{"formula": "Hf5C2", "sg": "Cm", "case": "neutral V_{Hf} center, hafnium-rich environment", "xc": "ML-DFT-r2SCAN", "E_form [eV]": 3.79}
{"formula": "Co31Si12", "sg": "P321", "case": "neutral V_{Co} center, cobalt-rich environment", "xc": "ML-DFT-r2SCAN", "E_form [eV]": 0.47}
{"formula": "TlBa3N", "sg": "C2/m", "case": "neutral V_{N} center, nitrogen-rich environment", "xc": "ML-DFT-r2SCAN", "E_form [eV]": 1.26}
{"formula": "La4SiSb2Se", "sg": "P2/m", "case": "neutral V_{Sb} center, antimony-rich environment", "xc": "ML-r2SCAN+rVV10", "E_form [eV]": 3.11}
{"formula": "Ta2Te2S11", "sg": "C2/c", "case": "neutral V_{S} center, sulfur-rich environment", "xc": "ML-DFT-r2SCAN", "E_form [eV]": 0.44}
{"formula": "VAlO5", "sg": "P4/nmm", "case": "neutral v_{O} center, oxygen-rich environment", "xc": "ML-DFT-r2SCAN", "E_form [eV]": 0.32}
{"formula": "Zr3Ni2Ti4", "sg": "Cmmm", "case": "neutral V_{Ni} center, nickel-rich environment", "xc": "ML-DFT-r2SCAN", "E_form [eV]": 1.97}
{"formula": "ordered Mg0.5Zn0.5MnO3", "sg": "R3", "case": "neutral V_{O} center, oxygen-rich environment", "xc": "ML-DFT-r2SCAN", "E_form [eV]": 3.37}